Approximate values from a learned model for possibly hypothetical materials

crystal & space group & case & theory & remark & E(+/0) - E$_{VBM}$ [eV] \\
\hline
Sr2ScGeP & P21/m & Ge vacancy & ML-r²SCAN+rVV10 with HSE06 band edges & further charges may be stable & 0.88 \\
orthorhombic antiperovskite Ca$_{3}$GeO & Pnma & missing Ge atom (VGe) & ML-r²SCAN with HSE06 band edges & further charges may be stable & 0.61 \\
Zn$_{3}$O$_{9}$Cr$_{2}$ & P2$_{1}$/m & Li in an interstitial position (Li$_{\mathrm{i}}$) & ML-r²SCAN with HSE06 band edges & further charges may be stable & 2.62 \\
BiNbO4 & Pbcn & interstitial O & ML-r²SCAN with HSE06 band edges & further charges may be stable & 0.96 \\